Machine-learning estimates, not calculations

Calculations on Ir2Si (001) on top of Ca3AsN (100) with ML-r2SCAN+rVV10 (remark: this method failed a lab check: work of separation) yield an interfacial work of separation of 2.02 J/m².
With ML-r2SCAN+rVV10, we obtain for cubic TaN (100) on top of Cu2CdSnS4 (001) (remark: this method failed a lab check: work of separation) an interfacial work of separation of 1.09 J/m².